Learned estimates of DFT results

ML-hybrid DFT (HSE06) run on Ti2Pd8Sb (space group C2/m) finished: predicted band gap = 0.00 eV